Machine-learning estimates, not calculations

When Cl replacing Sb adjacent to vanadium in an interstitial position in cubic GaSb is calculated with surrogate HSE06 (remark: shallow levels aren't counted), the (0/-) level relative to the valence band maximum is 0.74 eV.
We ran estimated HSE06 on a nearest-neighbor pair of a boron atom occupying an aluminum site and substitutional aluminum on the nitrogen sublattice in wurtzite AlN (remark: shallow levels aren't counted) and found that its transition level above valence band (+2/+1) is 3.01 eV.
We ran ML-predicted HSE06 on the C_Sc substitutional defect and C substituting for O on neighbouring sites in bixbyite Sc2O3 (remark: shallow levels aren't counted) and found that its transition level above valence band (+3/+1) is 3.18 eV.
When W occupying one Y site directly beside a single F interstitial in bixbyite Y2O3 is calculated with ML-predicted HSE06 (remark: shallow levels aren't counted), the ε(+1/0) − E_V is 3.34 eV.
We ran surrogate HSE06 on an O_C substitution next to a Te atom occupying a Si site in 4H-SiC [P63mc] (remark: shallow levels aren't counted) and found that its transition level above valence band (+2/+1) is 2.18 eV.
We ran estimated HSE06 on the Na_Si-K_i complex in HfSiO4 [I41/amd] (remark: shallow levels aren't counted) and found that its transition level above valence band (+1/0) is 1.13 eV.
When W on B's site next to a vacancy of N in bulk hexagonal BN is calculated with ML-predicted HSE06 (remark: shallow levels aren't counted), the transition level above valence band (+1/0) is 3.02 eV.
We ran ML-HSE06 on an As_N substitution paired with a N atom occupying an O site in sinoite (Si2N2O) (remark: shallow levels aren't counted) and found that its transition level above valence band (+3/+2) is 0.13 eV.
We ran surrogate HSE06 on Cl at an interstitial site and a single Na interstitial on neighbouring sites in zinc-blende InP [F-43m] (remark: shallow levels aren't counted) and found that its +2/0 level relative to the VBM is 0.54 eV.
We ran ML-estimated HSE06 on the Mn_Zn-N_Te pair in ZnTe [F-43m] (remark: shallow levels aren't counted) and found that its energy of the 0/-1 transition above the valence band top is 0.56 eV.
When Al replacing a W atom next to a vacant S site in 2H-WS2 [P63/mmc] is calculated with estimated HSE06 (remark: shallow levels aren't counted), the -1/-2 ionization level above the VBM is 0.5 eV.
When the F interstitial next to one Fe atom in place of a host Si atom in α-quartz SiO2 [P3221] is calculated with ML-predicted HSE06 (remark: shallow levels aren't counted), the ε(+1/0) referenced to the valence band edge is 0.36 eV.